Machine-learning estimates for materials that may not exist (not simulated directly)

formula; space group; functional; min. plasma freq. [eV]
HfScGa4; Immm, no. 71; ML-r2SCAN; 3.5
SrCuMnTe3; Cmcm, no. 63; ML-r2SCAN+rVV10; 1.7
BaY4Ag; P21/m; ML-r2SCAN; 1.3
Mg4Zr3Fe8Cu3Ni; R3m, no. 160; ML-r2SCAN; 2.2
Nb12MoAl3; Pmmm, no. 47; ML-r2SCAN; 2.7
ScAu2In2; C2/c, no. 15; ML-r2SCAN; 3.0
Ti3Cu2MgAl3; P-62m; ML-r2SCAN; 1.9
Sr2Rh2Hg3; C2/m, no. 12; ML-r2SCAN; 2.5
Fe7Pd3; P-1; ML-r2SCAN; 5.2
ScZr2Zn; P4mm, no. 99; ML-r2SCAN; 2.1
Ca5Ir19Ga12; P-62m; ML-r2SCAN; 1.9
Pd6AuV2; C2/m, no. 12; ML-r2SCAN; 2.1
Sc6SnAs2; C2/m; ML-r2SCAN+rVV10; 1.3
Y3ScMnRu2; C2/m, no. 12; ML-r2SCAN; 1.7
Ir2PdZn8; Immm, no. 71; ML-r2SCAN; 3.5
V6Nb5Ga; Immm, no. 71; ML-r2SCAN; 2.8
BaCaCu2Ga2; P-3m1, no. 164; ML-r2SCAN; 2.4
Ba2SrGe5Pt15; Cmme, no. 67; ML-r2SCAN; 1.9
Ba4Ag3Si; P4/mmm, no. 123; ML-r2SCAN; 2.1
YSc2AgN; P4/mmm, no. 123; ML-r2SCAN; 2.3
Y4Sc2Mn2FeGe9; P-6m2; ML-r2SCAN; 1.3
Pd2RhSn; P4/mmm, no. 123; ML-r2SCAN; 3.9
Bi2Se; P-3m1, no. 164; ML-r2SCAN+rVV10; 1.1
Ru2CrAl; P4/mmm, no. 123; ML-r2SCAN; 2.2